As2TeS2 (Cm) / ML-r²SCAN+rVV10 / average lattice thermal conductivity κ_L at room temperature without isotope scattering (Boltzmann transport equation, r2SCAN) 1.43 W/m-K
In3Se4V (P-43m, No. 215) / ML-r²SCAN / average lattice thermal conductivity κ_L at room temperature without isotope scattering (Boltzmann transport equation, r2SCAN) 0.67 W/m-K
DyBiTe3 (R3m), temperature: 300 / ML-r²SCAN+rVV10 / average lattice thermal conductivity κ_L at room temperature without isotope scattering (Boltzmann transport equation, r2SCAN) 2.18 W/m-K
Ca2Se4SnSr (P2/m, No. 10) / ML-r²SCAN / average lattice thermal conductivity κ_L at room temperature without isotope scattering (Boltzmann transport equation, r2SCAN) 2.13 W/m-K
MgTe2Zn (Cm, No. 8), evaluated at temperature T = 300 K / ML-r²SCAN+rVV10 / lattice thermal conductivity κ_pure of isotopically pure material 9.7 W/m-K
Al4O9Sc2 (P-3c1, No. 165) / ML-r²SCAN / average lattice thermal conductivity κ_L at room temperature without isotope scattering (Boltzmann transport equation, r2SCAN) 13.3 W/m-K
InMg2NaTe4 (Pc, No. 7) / ML-r²SCAN / average lattice thermal conductivity κ_L at room temperature without isotope scattering (Boltzmann transport equation, r2SCAN) 1.91 W/m-K
CsF6Ga3O6Se2 (P-3m1, No. 164), evaluated at temperature T = 300 K / ML-r²SCAN+U / lattice thermal conductivity κ_pure of isotopically pure material 2.25 W/m-K
BiNaTe2 (Fd-3m, No. 227), evaluated at temperature T = 300 K / ML-r²SCAN+rVV10 / lattice thermal conductivity κ_pure of isotopically pure material 1.10 W/m-K
NdS3Tl (Pnma, No. 62), evaluated at temperature T = 300 K / ML-r²SCAN / lattice thermal conductivity κ_pure of isotopically pure material 1.24 W/m-K
O12Sc4Ti3 (P-1, No. 2) / ML-r²SCAN / average lattice thermal conductivity κ_L at room temperature without isotope scattering (Boltzmann transport equation, r2SCAN) 3.5 W/m-K
Cu2GeS3SiTe (Cm, No. 8), evaluated at temperature T = 300 K / ML-r²SCAN / lattice thermal conductivity κ_pure of isotopically pure material 4.2 W/m-K
Br48K24Sb7Tl (P-1, No. 2), temperature: 300 / ML-r²SCAN+rVV10 / average lattice thermal conductivity κ_L at room temperature without isotope scattering (Boltzmann transport equation, r2SCAN) 0.281 W/m-K
PtSn3S8 (R-3m), temperature: 300 / ML-r²SCAN / average lattice thermal conductivity κ_L at room temperature without isotope scattering (Boltzmann transport equation, r2SCAN) 14.3 W/m-K
B2O6Te (R-3, No. 148) / ML-r²SCAN / average lattice thermal conductivity κ_L at room temperature without isotope scattering (Boltzmann transport equation, r2SCAN) 16.1 W/m-K
Ca4In3N7Pu (C2, No. 5) / ML-r²SCAN / average lattice thermal conductivity κ_L at room temperature without isotope scattering (Boltzmann transport equation, r2SCAN) 5.0 W/m-K